Surrogate-model predictions

cubic FeNi3(110)/hexagonal NbAu2(10-11) junction by surrogate r2SCAN+rVV10 -> work of separation per unit area 3.94 J m⁻²